ML-r2SCAN meta-GGA gives Cs2Sb4S7 (R-3m) an E_form of -0.62 eV per atom.
ML-HSE06 hybrid DFT predicts that a (010)-oriented surface of K3InSi4 (Pnma) (from the bulk band edges) has an ionisation energy of 2.64 eV.
ML-r2SCAN with HSE06's shift gives amorphous Al-Si-Ca-O (cation ratio Al:Si:Ca = 50:32:18) (remark: a learned potential made the glass; this method failed a lab check) a predicted optical gap E_opt from Tauc extrapolation of 6.18 eV.
ML-r2SCAN meta-GGA predicts that Pt3Bi2Te2 (R-3) has a K_0 of 82 GPa.
ML-r2SCAN+U+rVV10 predicts that LiRaVF6 (C2) has a predicted band-gap energy of 1.93 eV.
ML-HSE06+SOC predicts that a GaN/Mg0.1875Cd0.25Zn0.5625O heterostructure, coherently strained to (0001)-oriented GaN (remark: this method failed a lab check) has a conduction-band offset (Mg0.1875Cd0.25Zn0.5625O minus GaN) of -0.70 eV.
ML-r2SCAN meta-GGA predicts that PbTi2O5 (Pmmn) has a shear modulus of 35.1 GPa.
ML-r2SCAN meta-GGA predicts that ScTa5N3 (C2/m) has a K_0 of 257 GPa.
ML-r2SCAN+rVV10 with HSE06 band edges predicts that hexagonal BaNiO3 (11-20) with a bct In (101) overlayer (remark: this method failed a lab check) has a barrier height Φ_Bn of 0.41 eV.
ML-r2SCAN with hybrid band edges predicts that La0.6Mg0.4O0.79N0.34/GaN (remark: a learned potential made the glass; this method failed a lab check) has a conduction band offset (CBO, La0.6Mg0.4O0.79N0.34 relative to GaN) of 0.58 eV.
ML-r2SCAN meta-GGA gives Ti3SnC4 (Pm-3m) a K_0 of 239 GPa.
ML-HSE06+SOC gives an In0.75Al0.25As0.3125P0.125Sb0.5625/Cd0.6875Mg0.3125S0.1875Te0.8125 heterostructure, coherently strained to (110)-oriented MgSe0.1875Te0.8125 (remark: this method failed a lab check) a conduction-band offset (Cd0.6875Mg0.3125S0.1875Te0.8125 minus In0.75Al0.25As0.3125P0.125Sb0.5625) of 0.58 eV.